Estimates, from a fitted model

ML-estimated melting temperature [kelvin]:
BiS: 959
NaNdAl4Te8: 1158
Ge0.7Pb0.3O1.968 (P4_2/mnm, no. 136): 1435
Sm2MgPdO6: 2011
Zn7Ru9Bi8: 1168
Al2TeS4: 1115
Ti2Ni7: 1608
BiI2.5F0.5: 643
Mn4CoSi3: 1556
IF: 352
H4Ir2OS: 741
Cs3Sc2Br9: 1023
C6Se2F4: 504
CeSn2: 1514
YSb2: 1484
Eu2Ge4Ga3Pt7: 1311
Cu3PO4: 1175
BiH2Cl: 352
PrNi6: 1597
Zr5Se8: 1871
Rh0.86Te0.95Dy0.05: 1450
LaV2Sn2: 1640
Cs5NCl2: 690
Sn0.6Pb0.4Si0.94: 757
Mn2S7: 923
Rb3TbFeCl9: 839
Mn2Co (P6/mmm): 1545
La2Mg3O6: 2199
BaAl2F8: 984
FeGdS3: 1491
NaH4F5: 314
NaLu3BF13: 1040